Neural-network predictions for known or invented materials (not calculations):

| crystal | space group | case | theory | remark | result |
|---|---|---|---|---|---|
| InAgTe2 | I-42d | indium on the tellurium site (InTe) | ML-r2SCAN+rVV10 with HSE06 band edges | further charges may be stable | transition level ε(1+/0) measured from the VBM 0.5 eV |
| TiS | P-6m2 | neutral titanium vacancy (VTi), under titanium-rich conditions | ML-DFT-r2SCAN | - | E_form 2.7 eV |
| cubic SrCl2(110) covered by trigonal MgBr2(0001), lattice match 2 | - | - | ML-r2SCAN+rVV10 | this method failed a lab check | interface separation energy 0.2 J/m^2 |
| non-crystalline Ca0.79Mg0.16Sr0.05O0.913N0.058 | - | - | ML-r2SCAN with HSE06's shift | a learned potential made the glass; this method failed a lab check | estimated Tauc optical gap 3.5 eV |
| C in Pd at 550 K | - | - | ML-DFT-r2SCAN | - | free energy of grain boundary segregation -0.3 eV |
| In3AlRh4 | Cm | - | ML-DFT-HSE06 | - | estimated E_gap 0.0 eV |
| Rb2HgTiS4 | Fddd | - | ML-r2SCAN+rVV10 | - | CBM effective mass 2.5 m_e |
| CaZrO3/LaAlxSc1−xO3 (x = 0.5) heterojunction on a (001) SrSnO3 substrate | - | - | an ML model of a dielectric-dependent hybrid with spin–orbit coupling | this method failed a lab check | Ec(second layer) - Ec(first layer) 0.6 eV |
| Ga3Zn4PdY2 | P-4m2 | (001) facet | ML-DFT-r2SCAN | - | ΔE_F* (r2SCAN) -2.3 eV |
| crystalline Mo3Ta/Al2O3 stack | - | - | ML-DFT-r2SCAN | a learned potential made the glass; this method failed a lab check | EWF 4.2 eV |
| Ag8V4Hf | I4/mmm | - | ML-DFT-r2SCAN | without LO-TO splitting | highest optical phonon frequency at Γ 256 1/cm |
| largely disordered HfRu/SiO2 stack | - | - | ML-DFT-r2SCAN | a learned potential made the glass | unrelaxed work of separation 3.0 J/m^2 |
| Fe(110)/baddeleyite-type HfO2(−111) | - | - | ML-r2SCAN+rVV10 with HSE06 band edges | - | φBn 1.9 eV |
| LaxBi1−xAlO3 (x = 0.5)/KNbO3 heterojunction on a (001) La0.5Bi0.5AlO3 substrate | - | - | an ML model of a dielectric-dependent hybrid with spin–orbit coupling | this method failed a lab check | Ec(second layer) - Ec(first layer) -1.6 eV |
| Ni5Ge3 | Cmce | - | ML-r2SCAN, quasi-harmonic to first order | - | average linear CTE at 300 K (r2SCAN) 13 10⁻⁶/K |
| YZr11B16 | Pm | (021) surface | ML-DFT-r2SCAN | - | specific surface energy 2.6 J/m^2 |